{"compound": "amorphous Ge–Bi–Nb–O (29.2 at.% Ge, 3 at.% Bi, 1.3 at.% Nb and 66.4 at.% O)", "method": "ML-r2SCAN+rVV10", "remark": "a learned potential made the glass", "material density [g/cc]": 4.0}
{"compound": "amorphous Sn41In37Zr22 oxide", "method": "ML-r2SCAN+rVV10", "remark": "a learned potential made the glass", "material density [g/cc]": 6.4}
{"compound": "amorphous Zr–La–Si–Hf–O–N (13.4 at.% Zr, 12.6 at.% La, 7.7 at.% Si, 4.6 at.% Hf, 44.4 at.% O and 17.3 at.% N)", "method": "ML-r2SCAN+rVV10", "remark": "a learned potential made the glass", "material density [g/cc]": 5.9}
{"compound": "amorphous Ba57Si30Ta13 oxynitride with 28% N", "method": "ML-r2SCAN+rVV10", "remark": "a learned potential made the glass", "material density [g/cc]": 5.3}
{"compound": "NiZrBP glass (atomic ratio Ni:Zr:B:P = 46:29:16:9)", "method": "ML-r²SCAN", "remark": "a learned potential made the glass", "material density [g/cc]": 7.2}
{"compound": "amorphous Ba–Nb–La–O (29.1 at.% Ba, 9.3 at.% Nb, 3.8 at.% La and 57.9 at.% O)", "method": "ML-r2SCAN+rVV10", "remark": "a learned potential made the glass", "material density [g/cc]": 5.3}
{"compound": "amorphous Zr90B4Y4Si2", "method": "ML-r²SCAN", "remark": "a learned potential made the glass", "material density [g/cc]": 6.3}
{"compound": "amorphous GaSiSe (atomic ratio Ga:Si:Se = 11:21:68)", "method": "ML-r2SCAN+rVV10", "remark": "a learned potential made the glass", "material density [g/cc]": 3.7}
{"compound": "amorphous SbSe (atomic ratio Sb:Se = 16:84)", "method": "ML-r2SCAN+rVV10", "remark": "a learned potential made the glass", "material density [g/cc]": 4.6}
{"compound": "amorphous TeS", "method": "ML-r2SCAN+rVV10", "remark": "a learned potential made the glass", "material density [g/cc]": 4.3}
{"compound": "amorphous Al76Ti24 oxide", "method": "ML-r2SCAN+rVV10", "remark": "a learned potential made the glass", "material density [g/cc]": 3.4}
{"compound": "amorphous Si–Ba–Al–O (21.3 at.% Si, 15.1 at.% Ba, 2.3 at.% Al and 61.2 at.% O)", "method": "ML-r2SCAN+rVV10", "remark": "a learned potential made the glass", "material density [g/cc]": 3.9}
{"compound": "amorphous Nb39W47Mo14", "method": "ML-r²SCAN", "remark": "a learned potential made the glass", "material density [g/cc]": 13.3}
{"compound": "NiHf glass (atomic ratio Ni:Hf = 86:14)", "method": "ML-r²SCAN", "remark": "a learned potential made the glass", "material density [g/cc]": 10.6}
{"compound": "amorphous Bi79Ta21 oxynitride with 39% N", "method": "ML-r2SCAN+rVV10", "remark": "a learned potential made the glass", "material density [g/cc]": 8.4}
{"compound": "amorphous Sn79Hf9Ag8Ga4 oxide", "method": "ML-r2SCAN+rVV10", "remark": "a learned potential made the glass", "material density [g/cc]": 6.9}
{"compound": "amorphous SiAsS (atomic ratio Si:As:S = 41:19:40)", "method": "ML-r2SCAN+rVV10", "remark": "a learned potential made the glass", "material density [g/cc]": 2.5}
{"compound": "amorphous Ta–Ge–Zn–Al–O (19.7 at.% Ta, 5.7 at.% Ge, 4.1 at.% Zn, 2.2 at.% Al and 68.2 at.% O)", "method": "ML-r2SCAN+rVV10", "remark": "a learned potential made the glass", "material density [g/cc]": 6.7}
{"compound": "amorphous SeS (atomic ratio Se:S = 64:36)", "method": "ML-r2SCAN+rVV10", "remark": "a learned potential made the glass", "material density [g/cc]": 3.4}
{"compound": "amorphous Si–Y–O (21.1 at.% Si, 14.7 at.% Y and 64.2 at.% O)", "method": "ML-r2SCAN+rVV10", "remark": "a learned potential made the glass", "material density [g/cc]": 3.6}
{"compound": "amorphous Pb43Nb36Al14Si7 oxide", "method": "ML-r2SCAN+rVV10", "remark": "a learned potential made the glass", "material density [g/cc]": 5.9}
{"compound": "amorphous Al–Si–Ti–P–O (15.9 at.% Al, 10.6 at.% Si, 4.9 at.% Ti, 3.9 at.% P and 64.7 at.% O)", "method": "ML-r2SCAN+rVV10", "remark": "a learned potential made the glass", "material density [g/cc]": 2.8}
{"compound": "amorphous NiPN (atomic ratio Ni:P:N = 21:28:51)", "method": "ML-r²SCAN", "remark": "a learned potential made the glass", "material density [g/cc]": 4.2}
{"compound": "amorphous BTe (atomic ratio B:Te = 14:86)", "method": "ML-r²SCAN", "remark": "a learned potential made the glass", "material density [g/cc]": 5.4}
{"compound": "amorphous Al–La–Zr–O (21.7 at.% Al, 14.6 at.% La, 3.1 at.% Zr and 60.6 at.% O)", "method": "ML-r2SCAN+rVV10", "remark": "a learned potential made the glass", "material density [g/cc]": 4.7}
{"compound": "amorphous Al67Fe33 oxide", "method": "ML-r2SCAN+rVV10", "remark": "a learned potential made the glass", "material density [g/cc]": 3.8}
{"compound": "amorphous Ta70B17Co13", "method": "ML-r²SCAN", "remark": "a learned potential made the glass", "material density [g/cc]": 15.0}
{"compound": "amorphous Ta–Sr–O (19.5 at.% Ta, 15.9 at.% Sr and 64.6 at.% O)", "method": "ML-r2SCAN+rVV10", "remark": "a learned potential made the glass", "material density [g/cc]": 6.5}
{"compound": "CoNbPbFe glass (atomic ratio Co:Nb:Pb:Fe = 37:26:23:14)", "method": "ML-r²SCAN", "remark": "a learned potential made the glass", "material density [g/cc]": 9.6}
{"compound": "amorphous Si–Ba–Al–O–N (29.8 at.% Si, 4.5 at.% Ba, 3 at.% Al, 51.5 at.% O and 11.3 at.% N)", "method": "ML-r2SCAN+rVV10", "remark": "a learned potential made the glass", "material density [g/cc]": 2.9}
{"compound": "amorphous Sn73Ga27 oxide", "method": "ML-r2SCAN+rVV10", "remark": "a learned potential made the glass", "material density [g/cc]": 6.3}
{"compound": "amorphous Zn–Al–Nb–O (32.1 at.% Zn, 8 at.% Al, 4.5 at.% Nb and 55.4 at.% O)", "method": "ML-r2SCAN+rVV10", "remark": "a learned potential made the glass", "material density [g/cc]": 5.0}